Surrogate-model predictions

## HfSiO4 [I4_1/amd, tetragonal], (Al_Si + Mn_Si) complex
ML-estimated HSE06 results
remark: shallow levels aren't counted
charge-state transition level (0/-1) under the CBM: 5.05 eV

## polar orthorhombic HfO2, P_i diffusion, 3+ charge state
ML-predicted HSE06 results
migration barrier: 1.57 eV

## 4H-SiC, (C_Si + Te_C) complex
ML-estimated HSE06 results
remark: shallow levels aren't counted
charge-state transition level (+2/+1) referenced to the VBM: 1.92 eV

## cubic GaAs, (Al_Ga + H_i) complex
estimated HSE06 results
remark: shallow levels aren't counted
charge-state transition level (+1/-1) referenced to the VBM: 0.83 eV

## β-Ga2O3 [C2/m, monoclinic], (N_O + O_i) complex
estimated HSE06 results
remark: shallow levels aren't counted
charge-state transition level (-1/-3) referenced to the VBM: 3.88 eV

## ZnTe [F-43m, cubic], complex formed by a Be interstitial defect and a vanadium interstitial defect
surrogate HSE06 results
pair binding energy (Fermi level at the valence band maximum, energy released on pairing): -0.82 eV

## low quartz (SiO2), (Li_i + Li_i) complex
ML-HSE06 results
pair binding energy (Fermi level in the middle of the gap, energy released on pairing): -1.17 eV

## 2H-MoS2 [P6_3/mmc, hexagonal], (Se_S + Mn_i) complex
surrogate HSE06 results
remark: shallow levels aren't counted
charge-state transition level (+2/+1) referenced to the VBM: 0.79 eV

## monoclinic ZrO2 [P2_1/c, monoclinic], (Ga_Zr + O_i) complex
surrogate HSE06 results
pair binding energy (Fermi level at the conduction band minimum, energy released on pairing): 0.01 eV

## fluorite CaF2, (Si_Ca + Zr_Ca) complex
estimated HSE06 results
pair binding energy (Si_Ca (q = 0) + Zr_Ca (q = 0) ⇌ (Si_Ca-Zr_Ca) (q = 0), energy released on pairing): 1.33 eV

## cubic Sc2O3, (As_O + Cu_i) complex
ML-predicted HSE06 results
remark: shallow levels aren't counted
charge-state transition level (+3/+2) referenced to the VBM: 1.94 eV

## CuAu-I ordered InGaAs2 [P-4m2], Ga on As's site next to Ta on Ga's site, an ordered alloy
estimated HSE06 results
pair binding energy (Fermi level at the conduction band minimum, energy released on pairing): 1.45 eV